Estimated by a model fitted to DFT

## Pb(001) on VC(110) (rock salt structure)
surrogate r²SCAN+rVV10 results
remark: this method has passed no lab check, and failed one on pairs that react
ideal work of separation (W_sep): 1.74 J/m2

## TbZn(110) deposited on rhodium(III) oxide (001)
surrogate r²SCAN+rVV10 results
remark: this method failed a lab check: work of separation
separation work: 4.51 J/m2

## titanium diboride (0001) deposited on dicobalt silicide (100)
surrogate r²SCAN+rVV10 results
separation work: 5.68 J/m2

## NbAu₂(101̄1) deposited on niobium diboride (101̄1)
surrogate r²SCAN+rVV10 results
separation work: 3.15 J/m2